Estimated by a model fitted to DFT

Q: What does ML-r2SCAN+rVV10 give for the P6_3/mmc Mg(0001)/Cmc2_1 Ge2ON2(100) interface (remark: this method failed a lab check: work of separation)?
A: The ideal work of separation (W_sep) is 3.06 J/m2.

Task: estimate the ML-r2SCAN+rVV10 result for the P6_3/mmc Ti(0001)/I4/mmm NbGa3(001) interface.
Answer: ideal work of separation (W_sep) 4.04 J/m2

Q: What does ML-r2SCAN+rVV10 give for the Pm-3m SmRh(111)/I222 Ag2BaSnS4(100) interface (remark: this method failed a lab check: work of separation)?
A: The ideal work of separation (W_sep) is 2.33 J/m2.

Q: What does ML-r2SCAN+rVV10 give for the I4/mcm Hf2Si(101)/C2/c Pd5B2(100) interface?
A: The ideal work of separation (W_sep) is 4.27 J/m2.

Task: estimate the ML-r2SCAN+rVV10 result for Fm-3m Ir(110) on P4/mmm MnPt(001).
Answer: ideal work of separation (W_sep) 5.34 J/m2

Q: What does ML-r2SCAN+rVV10 give for the Pm-3n V3Sn(100)/I4/mcm Mo5Ge3(100) interface?
A: The ideal work of separation (W_sep) is 4.09 J/m2.

Q: What does ML-r2SCAN+rVV10 give for the P4_2/ncm AuI(001)/Pa-3 FeS2(100) interface?
A: The ideal work of separation (W_sep) is 0.3 J/m2.

Q: What does ML-r2SCAN+rVV10 give for the P4/mmm FePt(101)/I4/mmm TiH2(112) interface?
A: The ideal work of separation (W_sep) is 2.82 J/m2.

Task: estimate the ML-r2SCAN+rVV10 result for Fm-3m ThN(111) on F-43m SiC(100) (remark: this method failed a lab check: work of separation).
Answer: ideal work of separation (W_sep) 5.27 J/m2

Q: What does ML-r2SCAN+rVV10 give for P4/mmm NbIr(101) on P6/mmm YCo5(11-21)?
A: The ideal work of separation (W_sep) is 4.17 J/m2.

Task: estimate the ML-r2SCAN+rVV10 result for the Pmmn Cu3Ge(001)/P4/mmm CoPt(001) interface.
Answer: ideal work of separation (W_sep) 3.7 J/m2

Q: What does ML-r2SCAN+rVV10 give for the Fm-3m Ac(111)/P6_3mc CdBr2(0001) interface (remark: this method failed a lab check: work of separation)?
A: The ideal work of separation (W_sep) is 0.74 J/m2.